Estimated by a model fitted to DFT

The C_Al-N_O complex in θ-Al2O3 was studied in estimated HSE06 (remark: shallow levels aren't counted), where its 0/-2 level relative to the VBM equals 5.51 eV.

C-site In with an adjacent C vacancy [+1] in 3C-SiC was studied in ML-estimated r2SCAN, where its hopping barrier for long-range diffusion equals 7.3 eV.

Within ML-predicted HSE06, the nearest-neighbour pair of Sn substituting for Ga and P occupying one N site in wurtzite GaN (space group P63mc) is found to have a neutral-state association energy of -0.06 eV.

Within ML-predicted HSE06, the C_Hf-F_O pair in monoclinic HfO2 is found to have a binding energy of the pair in charge state +2 of 0.55 eV.

Within surrogate HSE06, the As_N-O_i pair in Si2N2O (space group Cmc21) is found to have a fixed-charge binding energy (q = +2) of 2.43 eV.

Within ML-estimated HSE06, an extra, interstitial Ni atom beside a Ni_i interstitial in wurtzite AlN (space group P63mc) is found to have an energy released by the reaction Ni_i(+1) + Ni_i(+2) → Ni_i–Ni_i(+3) of -0.99 eV.

Within surrogate HSE06, Na on the In site beside an As_In substitution in zinc-blende InP is found to have a fixed-charge binding energy for As_In(+1) + Na_In(-2) → As_In–Na_In(-1) of 0.81 eV.

Within surrogate HSE06, Nb substituting for Ga next to W at a site normally held by In in CuAu-I ordered InGaAs2 (an ordered alloy) is found to have a neutral complex dissociation energy of 0.23 eV.

Within surrogate HSE06, K on Cu's site next to interstitial H in Cu2O (space group Pn-3m) (remark: shallow levels aren't counted) is found to have a thermodynamic charge transition level (+1/0) from the valence band of 1.09 eV.

Within ML-r2SCAN, Cu_Zn bound to a nearest-neighbour Zn vacancy in the -3 charge state in zinc-blende ZnTe is found to have an activation energy for migration of 1.39 eV.

O on the Ga site paired with Zn at a Ga site in β-Ga2O3 was studied in estimated HSE06, where its binding energy of the complex formed via O_Ga(-1) + Zn_Ga(-1) → O_Ga–Zn_Ga(-2) equals 0.06 eV.

Within ML-estimated HSE06, one Fe atom in place of a host Hf atom directly beside one Si atom in place of a host O atom in HfZrO4 (space group Pc) (an ordered alloy) is found to have a complex binding energy for total charge +1 of 2.48 eV.